Wherever a method is named below, the value is a machine-learned estimate of what it would give, not a calculation or measurement. Some random noise has been added.

For Ni3Ge (Cu3Au type) on Si(111) with the Ge-on-Si substitution at the interface (remark: an idealized interface), the segregation energy (energy change on moving the dopant from inside the semiconductor to its most stable interface site) expected from ML-r²SCAN is -0.06 eV.
We report the ML-r²SCAN segregation energy (negative when the best interface site is more stable than a site inside the semiconductor) for Zn at an interstitial site located at the Si(001)/amorphous Y2O3 boundary (remark: an idealized interface; a learned potential made the glass) as about -1.2 eV.
ML-r²SCAN | one Pt atom in an interstitial position at an interface site in the Mo/Si(001) stack (remark: an idealized interface) | interfacial segregation energy (energy at the preferred interface site, taking the semiconductor interior as zero) | -2.0 eV
With the ML-r²SCAN functional, the interface segregation energy for an interface between NbAu2 and Si(111) containing the C-on-Si substitution (remark: an idealized interface) works out to -0.6 eV.
Property: interfacial segregation energy; system: In on the Ge sublattice placed at the ZrGe2-on-Ge(001) interface (remark: an idealized interface); ML-r²SCAN value: -1.13 eV.
When the Ge_Si substitutional defect at an interface site in the PtGe2 (CaCl2 type)/Si(110) stack (remark: an idealized interface) is treated with ML-r²SCAN, the interface segregation energy (lowest-energy interface site minus semiconductor bulk site) is about 0.11 eV.
The ML-r²SCAN number for the best-site segregation energy (interface minus semiconductor interior) of an extra Nb atom between lattice sites at the Si(111) face beneath a layer of V3Ge (remark: an idealized interface) is -3.2 eV.
As for an extra Co atom between lattice sites at the interface that Si(110) forms with V (remark: an idealized interface), the energy of segregation (dopant at the optimal interface site minus dopant in the semiconductor) with ML-r²SCAN comes out at -1.76 eV.
ML-r²SCAN puts the interfacial dopant segregation energy for the F_i defect at the junction of HfMo2 and SiGe(001) (remark: an idealized interface) at about -1.2 eV.
As for Zn on a host lattice site at the interface of LaGe on Ge(001) (remark: an idealized interface), the interfacial segregation energy (energy at the preferred interface site, taking the semiconductor interior as zero) with ML-r²SCAN comes out at -1.2 eV.
In ML-r²SCAN, the energy of segregation (dopant at the optimal interface site minus dopant in the semiconductor) associated with the Au interstitial at the interface of Yb3Si5 on SiGe(001) (remark: an idealized interface) is -3.8 eV.
Our ML-r²SCAN estimate of the segregation energy (minimum dopant energy over interface sites minus its energy within the semiconductor) for B at a site normally held by Ge at the buried interface of Ag3Sn-covered Ge(001) (remark: an idealized interface) is -0.3 eV.
